- Al<sub>x</sub>Ga<sub>1−x</sub>P (x = 0.1875)/GaAs<sub>1−x</sub>P<sub>x</sub> (x = 0.6875) heterostructure (substrate: GaAs(001)): ML-HSE06 + SOC (remark: this method failed a lab check) VBM of Al<sub>0.1875</sub>Ga<sub>0.8125</sub>P relative to GaAs<sub>0.3125</sub>P<sub>0.6875</sub> -0.21 eV
- In<sub>0.1875</sub>Al<sub>0.8125</sub>As<sub>0.125</sub>P<sub>0.875</sub>/In<sub>x</sub>Al<sub>1−x</sub>P (x = 0.875) heterostructure (substrate: GaAs(001)): ML-HSE06 + SOC (remark: this method failed a lab check) VBM of In<sub>0.1875</sub>Al<sub>0.8125</sub>As<sub>0.125</sub>P<sub>0.875</sub> relative to In<sub>0.875</sub>Al<sub>0.125</sub>P -0.35 eV